# Surrogate-model predictions for possibly hypothetical materials

Formula	Symmetry	Case	Functional	Remark	Result
orthorhombic PdAu3Ge	Cmcm	-	ML-DFT-HSE06	-	estimated energy gap 0.0 eV
orthorhombic CuCoGaO4	Imma	at T = 300 K	ML-r2SCAN+U	-	isotope-pure lattice thermal conductivity (LTC) 28 W m-1 K-1
monoclinic Sr2Mg3F10	C2/m	-	ML-DFT-HSE06	-	estimated energy gap 9.4 eV
hexagonal CdSe(10-10) covered by FePt(100)	-	-	ML-r2SCAN+rVV10 with HSE06 band edges	this method failed a lab check	electron barrier height 0.1 eV